Surrogate-model predictions

When NbSi₂(101̄1) on a NiAl(110) substrate is calculated with ML-r2SCAN+rVV10, the work of separation (WoS) is 3.2 J m-2.
When LaRu₂(100) on a Pt(100) substrate is calculated with ML-r2SCAN+rVV10, the work of separation (WoS) is 4.5 J m-2.
When SrRuO₃(010) on a LiPd(101̄0) substrate is calculated with ML-r2SCAN+rVV10, the work of separation (WoS) is 3 J m-2.
When Nb₃Au(100) on a CuS₂(100) substrate is calculated with ML-r2SCAN+rVV10, the work of separation (WoS) is 3.9 J m-2.
We ran ML-r2SCAN+rVV10 on Ta(100) on a V₃B₂(100) substrate and found that its work of separation (WoS) is 5.3 J m-2.
When Fe(110) on a Mo₅Si₃(110) substrate is calculated with ML-r2SCAN+rVV10, the work of separation (WoS) is 4.6 J m-2.
When Fd-3m LaPt2(110) on R-3m KLaTe2(11-20) is calculated with ML-r2SCAN+rVV10 (remark: this method failed a lab check: work of separation), the work of separation (WoS) is 1.3 J m-2.
We ran ML-r2SCAN+rVV10 on a Rh(111) coating on Al-terminated Ta₂AlC(0001) (remark: this method has passed no lab check, and failed one on pairs that react) and found that its interfacial cleavage energy is 5.2 J m-2.
When Nb₃Te(111) on a TlInS₂(0001) substrate is calculated with ML-r2SCAN+rVV10 (remark: this method failed a lab check: work of separation), the work of separation (WoS) is 1.5 J m-2.
We ran ML-r2SCAN+rVV10 on Mg(101̄1) on an AgGaSe₂(101) substrate (remark: this method failed a lab check: work of separation) and found that its work of separation (WoS) is 1.2 J m-2.
We ran ML-r2SCAN+rVV10 on Mo₃Si(110) on a Ti₂O(101̄0) substrate and found that its work of separation (WoS) is 4.9 J m-2.
We ran ML-r2SCAN+rVV10 on CrB(010) on a PbZrO₃(011) substrate (remark: this method failed a lab check: work of separation) and found that its work of separation (WoS) is 1.7 J m-2.
We ran ML-r2SCAN+rVV10 on Be(0001) on a SiO₂(101) (P4₁2₁2) substrate (remark: this method failed a lab check: work of separation) and found that its work of separation (WoS) is 2.2 J m-2.
We ran ML-r2SCAN+rVV10 on a Ca(111) coating on ZnTiO₃(0001) (remark: this method failed a lab check: a work of adhesion's change between two substrates) and found that its interfacial cleavage energy is 2.2 J m-2.
When Pd₃Sn(100) on an YPd₃(100) substrate is calculated with ML-r2SCAN+rVV10, the work of separation (WoS) is 4.1 J m-2.
When Fm-3m Au(100) on P6/mmm HfB2(10-11) is calculated with ML-r2SCAN+rVV10, the work of separation (WoS) is 3.1 J m-2.